{"compound": "cubic LaPd₃ (111) contact to α-Li₂O (111)", "method": "ML-r2SCAN+rVV10 with HSE06 band edges", "remark": "this method failed a lab check", "n-type barrier height [eV]": 3.5}
{"compound": "Sb₄As₃", "space_group": "R3̄m", "method": "ML-r2SCAN+rVV10", "average linear thermal expansion coefficient at 300 K [ppm/K]": 14}
{"compound": "Bi2GeSe4", "space_group": "R-3m", "system": "(10-17) surface", "method": "ML-r2SCAN+rVV10", "ionization energy [eV]": 5.2}
{"compound": "amorphous Sr62Si38 oxide", "method": "ML-r2SCAN with HSE06's shift", "remark": "a learned potential made the glass; this method failed a lab check", "predicted Tauc band gap [eV]": 5.4}
{"compound": "Gd2CaBeO5", "space_group": "P321", "method": "ML-r2SCAN", "formation enthalpy [eV per atom]": -3.4}
{"compound": "Hf-doped MgO glass (23 cation % Hf)", "method": "ML-r2SCAN with HSE06's shift", "remark": "a learned potential made the glass; this method failed a lab check", "predicted Tauc band gap [eV]": 5.1}
{"compound": "SrIrIn5", "space_group": "P4/mmm", "method": "ML-r2SCAN", "formation enthalpy [eV per atom]": -0.4}
{"compound": "non-crystalline tantalum-carbon (81 at.% Ta and 19 at.% C, ρ = 2.656 g/cm³)", "method": "ML-r2SCAN+rVV10", "remark": "a learned potential made the glass", "formation energy relative to the pure elements [eV per atom]": 0.2}
{"compound": "Sc5Ni3", "space_group": "P63/mcm", "method": "ML-r2SCAN", "formation enthalpy [eV per atom]": -0.3}
{"compound": "RbGeP", "space_group": "Pna2₁", "method": "ML-HSE06", "predicted Eg [eV]": 2.0}
{"compound": "cubic CoSi₂ (111) contact to orthorhombic Sb₂S₃ (100)", "method": "ML-r2SCAN+rVV10 with HSE06 band edges", "remark": "this method failed a lab check", "n-type barrier height [eV]": 0.7}
{"compound": "cubic InAs (110) covered by cubic NiAl (110)", "method": "ML-r2SCAN+rVV10", "remark": "this method failed a lab check", "work of separation [J/m^2]": 1.3}